Values estimated by a neural network for possibly hypothetical materials (not simulated directly):

We ran ML-r2SCAN on Sr2Au6Ge (P-3m1) and found that its interband ε2 (1.25 eV) is 30.5.